Estimates, from a fitted model

# ML-estimated thermal conductivity [W/(m K)]; ML-estimated elastic modulus [GPa]; ML-estimated Debye temperature [kelvin]; ML-estimated melting temperature [K]; ML-estimated highest phonon frequency [cm^-1]
LiZn3Ga3Te6Se2 is 1.9 51 212 1100 350
cubic Ag3TaS3.34Se0.66 (P-43m, #215) is 0.71 29 159 1100 410
MgCl1.3Br0.7 is 2.6 32 244 940 360
Ag0.94Au0.06GaSe2 is 0.8 48 198 1100 260
Ca0.908Eu0.1Mg0.984Fe0.005Zn0.003C2O6 is 5.2 120 559 1300 1500
gadolinium lead iron oxide (Gd2.98Pb0.02Fe5O12) is 4.5 180 494 1900 730
cubic scandium aluminum oxide (Sc3Al5O12) (Ia-3d, #230) is 11 290 818 2200 880
LiAlSi3O8 is 3.0 110 609 1600 1200
monoclinic strontium calcium gallium antimonide (Sr2.7Ca0.3GaSb3) (P21/c, #14) is 0.9 53 216 1400 220
In3Bi5O12 is 1.9 110 288 1400 640
RbYW2O8 is 2.8 100 315 1600 920
SiH2O3 is 3.2 45 446 560 2800
gadolinium yttrium vanadium oxide (Gd0.9Y0.1VO4) is 7.5 130 404 2000 880
Zr0.784O0.336Pd0.98Sb0.9 is 1.7 100 218 1500 380
K2Ni3Te4 (P63/mmc) is 1.7 31 158 1100 240
strontium zinc selenide (Sr4ZnSe5) is 1.5 66 241 1700 200
CuCr1.37Sn0.63S4 is 1.4 90 313 1300 380
SiTe3Au (R-3) is 0.9 35 160 850 450
Al0.0045C2Ca1.008Fe0.0005Mg0.984Mn0.003O6 is 5.8 120 582 1300 1500
gallium antimonide (GaSb2) is 4.4 74 236 760 210
Tl3AsO3 is 0.77 23 139 680 650
Ca2S4Pd is 2.3 66 307 1300 410
hexagonal calcium cesium aluminum nitride (Ca3Cs3AlN4) (P63mc, #186) is 1.4 49 237 1200 670
MgScNi intermetallic is 17 80 336 1100 310
In2GeTe is 2.3 49 196 770 240
SrCS3 (Pnma) is 1.0 37 267 960 1200
lead sulfide (PbS2) is 1.5 63 206 1000 470
strontium calcium cadmium antimonide (SrCaCdSb2) is 1.1 58 223 1300 190
SrI2N is 1.0 27 143 830 810
Li2HfSeO6 is 3.3 190 520 1400 870
SHg2Sb2 is 0.67 40 146 680 250
Fe0.55Co0.45PS3 is 3.3 52 265 1000 600